Estimated by a model fitted to DFT

When Rh(111) on Mo-ended Mo2B(001) (CuAl2 structure) is calculated with ML-estimated r2SCAN+rVV10 (remark: this method has passed no lab check, and failed one on pairs that react), the interfacial cleavage energy is 5.76 J m-2.